Estimates for ideal, clean interfaces

compound, functional, remark, result
cubic scandium trialuminide (100)/cubic cesium auride (110) interface, ML-r2SCAN+rVV10, this method failed a lab check: work of separation, work per unit area to separate the interface into two free surfaces 1.34 J m-2
tetragonal yttrium disilicide (001)/defect chalcopyrite zinc indium selenide (100) interface, ML-r2SCAN+rVV10, this method failed a lab check: work of separation, work per unit area to separate the interface into two free surfaces 0.71 J m-2
ferroelectric orthorhombic zirconia (210)/orthorhombic dicalcium silicate (010) interface, ML-r2SCAN+rVV10, -, work per unit area to separate the interface into two free surfaces 1.98 J m-2
face-centered cubic nickel (111)/CsCl-type PrCd (100) interface, ML-r2SCAN+rVV10, -, work per unit area to separate the interface into two free surfaces 3.47 J m-2
Ruddlesden-Popper Ca3Ti2O7 (110)/wurtzite-derived Zn2PN3 (100) interface, ML-r2SCAN+rVV10, -, work per unit area to separate the interface into two free surfaces 1.47 J m-2
CsCl-type NdZn (100)/tetragonal copper zinc germanium sulfide (001) interface, ML-r2SCAN+rVV10, this method failed a lab check: work of separation, work per unit area to separate the interface into two free surfaces 2.72 J m-2
Pm-3m LuPd(100) on Pm-3m Pd3Sn(110), ML-r2SCAN+rVV10, -, work per unit area to separate the interface into two free surfaces 4.22 J m-2
fcc cobalt (111)/cubic ruthenium aluminide (110) interface, ML-r2SCAN+rVV10, -, work per unit area to separate the interface into two free surfaces 4.12 J m-2
orthorhombic V3B4 (001)/tetragonal Nb4N5 (001) interface, ML-r2SCAN+rVV10, -, work per unit area to separate the interface into two free surfaces 5.75 J m-2
WSi-terminated W5Si3-structured pentatungsten trisilicide (110) with a lead (111) overlayer, ML-r2SCAN+rVV10, "this method has passed no lab check, and failed one on pairs that react", reversible work per unit area to separate the interface into two free surfaces 2.12 J m-2
monoclinic strontium pyroborate (101)/rhombohedral neodymium aluminate (10-14) interface, ML-r2SCAN+rVV10, -, work per unit area to separate the interface into two free surfaces 1.03 J m-2
tetragonal copper dialuminide (101)/orthorhombic Ru2Si (100) interface, ML-r2SCAN+rVV10, -, work per unit area to separate the interface into two free surfaces 4.59 J m-2
Fd-3m ZnAl2S4(111) on Fm-3m PbS(111), ML-r2SCAN+rVV10, -, work per unit area to separate the interface into two free surfaces 0.88 J m-2
hexagonal manganese bismuth (10-10)/C15 LuIr2 (110) interface, ML-r2SCAN+rVV10, -, work per unit area to separate the interface into two free surfaces 2.8 J m-2
rhombohedral bismuth triiodide (0001)/monoclinic PrCuS2 (001) interface, ML-r2SCAN+rVV10, -, work per unit area to separate the interface into two free surfaces 0.26 J m-2
hexagonal cobalt (0001)/C15 LuIr2 (111) interface, ML-r2SCAN+rVV10, -, work per unit area to separate the interface into two free surfaces 3.84 J m-2